The following values are all machine-learning estimates of the named functional's results, rather than calculations or measurements. Some random noise has been added.

In the ML-predicted DFT-HSE06 description of Cr_Ge–V_Ge in α-Ge, the complex binding energy (neutral defects, isolated defects minus complex) is about 1.7 eV.
The short answer is that the ML-predicted DFT-HSE06 binding energy of the added interstitial for one chromium atom in an interstitial position added to a vacancy decorated with one Sb on adjacent substitutional sites in silicon (remark: all defects neutral) is about 2.50 eV.
According to ML-predicted r2SCAN+rVV10, the work of separation for Cr(110) bonded to B-terminated ScB2(11-21) (aluminium diboride structure) with 7.2 atoms of oxygen per square nanometre in between (remark: this method has passed no lab check, and failed one on pairs that react) equals about 2.47 J/m².
Based on ML-predicted DFT-HSE06, the binding energy (positive if they attract) (between neutral defects) for the Cd-Sn pair (CdSi–SnSi) in zinc-blende Si0.5Ge0.5 (an ordered alloy) is estimated at about 0.12 eV.
Using ML-predicted DFT-r2SCAN, we find that the relaxed work of adhesion for Pt(111) bonded to Ni2B(101) (CuAl2 structure) with carbon at a coverage of 1/4 ML in between (remark: not checked against measurements) is 3.1 J/m².
Applied to interstitial vanadium next to interstitial W in diamond-cubic Ge (Fd-3m), ML-predicted DFT-HSE06 gives the E_bind (isolated defects minus complex) for neutral pair from neutral constituents as 1.70 eV.
Modelling hafnium at an interstitial site sitting between the La3Se4 film and the Ge(100) surface (remark: an idealized interface) with ML-predicted DFT-r2SCAN, one finds that the best-site segregation energy is -1.7 eV.
ML-predicted r2SCAN+rVV10 puts the relaxed interfacial work of separation for the Ag(111)/Ni2B(112) (CuAl2 structure) interface after the addition of 4.2 atoms of fluorine per square nanometre (remark: this method has passed no lab check, and failed one on pairs that react) at 1.8 J/m².
For a system consisting of the Ru(0001)-on-TiSi2(010) (C54 structure) interface carrying carbon at 13.5 atoms per nm² (remark: this method has passed no lab check, and failed one on pairs that react), the ML-predicted r2SCAN+rVV10 relaxed work of separation (cost per unit area of detaching the film, with the impurity on the more favourable face) is about 3.3 J/m².
